ML-r2SCAN gives tantalum trialuminide on AlGaN2(10-10) an interface energy of 1.41 J/m².
ML-r2SCAN+rVV10 predicts that ML MoSSe (Se side down)/magnesium(0001) has a unrelaxed work of separation of 0.49 J/m².
ML-r2SCAN+rVV10 predicts that a (0001) slab of LiNbO3 (R-3, no. 148) has an ionization energy of 6.99 eV.
ML-HSE06 predicts that a sulfur-on-yttrium antisite defect (SY) in AgY5S8 (F-43m, no. 216) (remark: further charges may be stable) has a transition level above valence band (+1/0) of 0.92 eV.
ML-r2SCAN gives a (11-22) slab of CsCoH3 (P6_3/mmc, no. 194) a surface energy of 0.26 J/m2.
ML-r2SCAN+rVV10 gives a-HfO2–La2O3–Sc2O3 (77.3 mol% HfO2, 21.5 mol% La2O3, 1.2 mol% Sc2O3) (remark: a learned potential made the glass) a Young's modulus of 115 GPa.
ML-r2SCAN+D4 predicts that the (100) surface of NaAg3S2 (Fd-3m) has an ionization energy of 4.91 eV.
ML-r2SCAN+rVV10 predicts that a-Si0.93Ca0.07O0.74N0.8 (remark: a learned potential made the glass) has a formation energy of -1.91 eV/atom.